Machine-learning estimates, not calculations

compound & theory & remark & result \\
\hline
HfW$_{2}$(110) (Fd-3m)/ZnF$_{2}$(110) (P4$_{2}$/mnm) & surrogate r2SCAN+rVV10 & this method failed a lab check: work of separation & ideal work of separation (W$_{sep}$) 1.9 J m⁻² \\
CoSn$_{2}$(110) (I4/mcm)/CoSn(0001) (P6/mmm) & surrogate r2SCAN+rVV10 & - & ideal work of separation (W$_{sep}$) 3.3 J m⁻² \\
Hf$_{2}$S(10-10) (P6$_{3}$/mmc)/FeAl$_{6}$(001) (Cmcm) & surrogate r2SCAN+rVV10 & - & ideal work of separation (W$_{sep}$) 2.2 J m⁻² \\
Ti(0001)/Co-terminated CoSi(111) (FeSi structure) interface & surrogate r2SCAN+rVV10 & this method has passed no lab check, and failed one on pairs that react & separation work 4.6 J m⁻² \\
MoSi$_{2}$(001) (I4/mmm)/NiAs(10-11) (P6$_{3}$/mmc) & surrogate r2SCAN+rVV10 & - & ideal work of separation (W$_{sep}$) 2.9 J m⁻² \\
Sr(10-10) (P6$_{3}$/mmc)/NiGe(011) (Pnma) & surrogate r2SCAN+rVV10 & - & ideal work of separation (W$_{sep}$) 2.2 J m⁻² \\
Mg(10-10) (P6$_{3}$/mmc)/BaAu$_{2}$P$_{4}$(001) (Fddd) & surrogate r2SCAN+rVV10 & this method failed a lab check: work of separation & ideal work of separation (W$_{sep}$) 1.7 J m⁻² \\
CrO$_{2}$(110) (P4$_{2}$/mnm)/Ag$_{2}$BaSnS$_{4}$(010) (I222) & surrogate r2SCAN+rVV10 & this method failed a lab check: work of separation & ideal work of separation (W$_{sep}$) 0.7 J m⁻² \\
Pm-3m SmRh(111) on Pm-3m PrCd(111) & surrogate r2SCAN+rVV10 & - & ideal work of separation (W$_{sep}$) 2.8 J m⁻² \\
FeNi$_{3}$(100) (Pm-3m)/Ti$_{5}$Si$_{3}$(10-10) (P6$_{3}$/mcm) & surrogate r2SCAN+rVV10 & - & ideal work of separation (W$_{sep}$) 5.3 J m⁻² \\
Li(110) (Im-3m)/Co$_{2}$MnGe(110) (Fm-3m) & surrogate r2SCAN+rVV10 & - & ideal work of separation (W$_{sep}$) 2.2 J m⁻² \\
KNbO$_{3}$(010) (Amm2)/Na$_{2}$O(110) (Fm-3m) & surrogate r2SCAN+rVV10 & - & ideal work of separation (W$_{sep}$) 1.6 J m⁻² \\
Ba$_{4}$Ta$_{2}$O$_{9}$(0001) (P6$_{3}$/m)/CaMg$_{2}$N$_{2}$(0001) (P-3m1) & surrogate r2SCAN+rVV10 & - & ideal work of separation (W$_{sep}$) 0.3 J m⁻² \\
Au(100) (Fm-3m)/Ru$_{4}$Si$_{3}$(001) (Pnma) & surrogate r2SCAN+rVV10 & - & ideal work of separation (W$_{sep}$) 2.8 J m⁻² \\
Nb$_{3}$Sn(110) (Pm-3n)/TmMg(110) (Pm-3m) & surrogate r2SCAN+rVV10 & - & ideal work of separation (W$_{sep}$) 3.1 J m⁻² \\
Pm-3m LaB6(111) on Fm-3m Pb(111) & surrogate r2SCAN+rVV10 & - & ideal work of separation (W$_{sep}$) 0.9 J m⁻² \\